Surrogate-model predictions

crystal, system, functional, migration barrier [eV]
cuprite Cu2O, Fe_i(0), ML-r2SCAN, 0.58